Approximate values from a learned model.

CsPaOsO6 (Imma, no. 74), (001) surface plane / ML-r²SCAN / workfunction: 3.99 eV
IrTe2 contact on H-terminated diamond (100) / ML-r2SCAN with HSE06 band edges (remark: this method failed a lab check) / electron barrier height: 4.91 eV